At the ML-r2SCAN level, Y2ZrZn3 (P4/mmm) shows a spectral width of the hyperbolic regime of 0.000 eV.
According to ML-r2SCAN, NbV2Ta2 (R-3m) has an elastic stiffness constant C$_{33}$ of 252 GPa.
At the ML-r2SCAN level, UTl2F6 (C2/c) shows a net magnetization of 0.157 T.
At the ML-r2SCAN level, ScHfCTe (P$\bar{3}$m1) shows an imaginary dielectric function ε$_2$ (interband only) at 1 eV of 16.6.
At the ML-r2SCAN shifted to the HSE06 gap level, lithium scandium tungstate (LiScW$_2$O$_8$) (P$\bar{1}$) shows a long-wavelength refractive index of 2.11.
At the ML-r2SCAN+rVV10 shifted to the HSE06 gap level, C$_8$H$_{12}$B$_2$Sr$_4$O$_5$ (P2$_1$2$_1$2) shows a zero-frequency electronic birefringence Δn(0) of 0.052.
At the ML-r2SCAN level, intermetallic Rh$_4$PdGa$_5$ (P4/mmm) shows an imaginary dielectric function ε$_2$ (interband only) at 1 eV of 26.4.
According to ML-r2SCAN, Na8Tl2Ag2Se3S5 (P2/m) has a binding energy E$_{pol}$ of a hole polaron of 60 meV.